Surrogate-model predictions

With estimated r2SCAN+rVV10, we obtain for cubic TmAu (111) with a hexagonal Pt₂B (0001) overlayer a work per unit area to separate the interface into two free surfaces of 3.6 J/m2.

With estimated r2SCAN+rVV10, we obtain for trigonal PtS₂ (0001) with a SiC (110) (F4̄3m) overlayer a work per unit area to separate the interface into two free surfaces of 0.65 J/m2.